- Sr2LuFeO5 (Cmc21), at 300 K: ML-r2SCAN+U lattice contribution to thermal conductivity in the isotopically pure limit 4 W/mK
- monoclinic NaBe2Al2TeAs3 (C2, monoclinic): ML-r2SCAN average LTC at room temperature excluding isotope scattering, from r2SCAN Boltzmann transport calculations 6 W/mK
- monoclinic C4H8Cl2CuO2 (C2/c, monoclinic), at 300 K: ML-r2SCAN+rVV10 lattice contribution to thermal conductivity in the isotopically pure limit 1.4 W/mK
- tetragonal MnZn6Ag4Ge2Se13 (I-4, tetragonal), at 300 K: ML-r2SCAN lattice contribution to thermal conductivity in the isotopically pure limit 1.4 W/mK